Predictions of a model fitted to DFT for possibly hypothetical materials:

When V3W5 (#229) is calculated with ML-r2SCAN, the 450 nm reflectance is 54.4 %.
When UPS (#139) is calculated with ML-r2SCAN, the 450 nm reflectance is 34.7 %.
When Pd2SnAu4 (#12) is calculated with ML-r2SCAN, the 450 nm reflectance is 52.8 %.
We ran ML-r2SCAN on Ba2Zn6GaCu (#12) and found that its 450 nm reflectance is 59.5 %.
We ran ML-r2SCAN+rVV10 on Ba2PdGe (#160) and found that its 450 nm reflectance is 32.1 %.
When Zn2HgBi3 (#62) is calculated with ML-r2SCAN, the 450 nm reflectance is 67.3 %.
When Zr6CrGa (#200) is calculated with ML-r2SCAN, the 450 nm reflectance is 56.4 %.
We ran ML-r2SCAN on CaMg2Y (#63) and found that its 450 nm reflectance is 57.5 %.